Estimates, from a fitted model

# ML-estimated Debye temperature Θ_D [K]; ML-estimated isotropic shear modulus [gigapascals]; ML-estimated thermal conductivity [W/(cm K)]
Bi₂NiSc₆ 254 34.4 0.0418
Al₉Er₂₆Ru₈ 224 35.4 0.0116
Ga₂₀Os₄Se 293 54 0.0359
As₂RbRu₂ 219 26.6 0.110
CSeO2 191 6.9 0.0281
IrPdTi 333 93 0.223
Ti₃Al₀.₆₅Ga₀.₃₅ 468 58 0.070
La₂BiO₀.₇₅N₀.₂₅ 197 30.8 0.0130